Formula	Space group	System	Theory	Result
Zr5CuZn4	P4/mmm	-	ML-DFT-r2SCAN	elastic constant (C12) 100 GPa
Rb2S(110) (Fm-3m)/Si(100) (Fd-3m)	-	-	ML-r2SCAN+rVV10	shortest distance across 2.16 Å
SrYGa6	P4/mmm	-	ML-DFT-r2SCAN	universal anisotropy index 0.203
Mg5ZnN4	Pmmn	-	ML-DFT-r2SCAN	refractive index 2.32
V2O5(001) (P2_1/m)/CuGaS2(101) (I-42d)	-	-	ML-r2SCAN+rVV10	shortest distance across 1.85 Å
K6MgGa2W3S16	C2	-	ML-r2SCAN+rVV10	hole mass (along c) 4.1 m_e
WCrMnAl	F-43m	-	ML-DFT-r2SCAN	hydrostatic bulk modulus 204 GPa
MnSiClO5	P1	-	ML-DFT-r2SCAN	vibrational free energy (600 K) -26 meV/atom
Cu2CdSiTe2S2	Fmm2	-	ML-DFT-r2SCAN	largest clamped film e31f 0.241 C/m²
Ag4TeS5	I4/m	(310) surface	ML-DFT-r2SCAN	tensile surface stress averaged over directions 0.79 N/m
Cd2GaSbO6	R3	-	ML-DFT-r2SCAN	largest thickness coupling k2 3.27 %
V5Cr4Ga	P4/mmm	-	ML-DFT-r2SCAN	spin polarisation of current -17 %
Ca2ZnNiF8	P1	-	ML-PBEsol+U	size of hydrostatic d 2.17 pC/N
CaIr2B2C	I4/mmm	-	ML-DFT-r2SCAN	vibrational free energy (1000 K) -240 meV/atom
CsBO2	Pnma	-	ML-DFT-r2SCAN	highest phonon frequency 1570 cm-1
Ca2RuS3	R-3m	-	ML-DFT-r2SCAN	longitudinal sound speed 6.06 km/s
AgSc5S8	F-43m	at 300 K	ML-r2SCAN+rVV10	median speed (heat carriers) 2.38 km/s
Nd2SbO2	I4/mmm	-	ML-DFT-r2SCAN	lowest plasmon 2.0 eV
Ni8Cu2S	Immm	-	ML-DFT-r2SCAN	interband ε2 (5 eV) 5.99
ZnGa3	Cmcm	-	ML-DFT-r2SCAN	elastic constant (C11) 85 GPa
B2P2As2Br4Cl6	Cmce	-	ML-r2SCAN + spin-orbit coupling	conduction spin splitting coefficient α 0.0000 eV Å
SrCe2PuN4	Imma	-	ML-DFT-r2SCAN	magnetic moment 0.717 μB per atom
CsRb7Mn8Cd8O16	P-1	at 300 K	ML-r2SCAN+rVV10	lattice thermal conductivity (c) 0.85 W/(m K)
RaSe2(AsO4)2	R-3	at 300 K	ML-r2SCAN+U	median lifetime (heat carriers) 5.3 ps
Ti12NbW23C27	P-6m2	neutral C vacancy	ML-DFT-r2SCAN	change of the net moment by a vacancy 0.002 μB
Ni4Pd5Ag	P4/mmm	-	ML-DFT-r2SCAN	states at Fermi level with spin-orbit coupling 1.00 per eV per atom
Ba3CaMg2	P4/mmm	-	ML-DFT-r2SCAN	elastic constant (C33) 20 GPa
HfZr2C3	Cmcm	-	ML-DFT-r2SCAN	Young's modulus 405 GPa
W13VB4C12	Pmma	-	ML-DFT-r2SCAN	states at Fermi level 0.198 per eV per atom
MgAs2F12	P-1	-	ML-r2SCAN+rVV10 shifted to the HSE06 gap	efficiency of an ideal solar cell 0.5 μm thick by direct absorption 0.0 %
Ti6V3In4C6	P2/m	-	ML-DFT-r2SCAN	volume 13.5 Å³ per atom
SrMo2O5	R3m	-	ML-DFT-r2SCAN	rms Fermi velocity 3.12 ×10⁵ m/s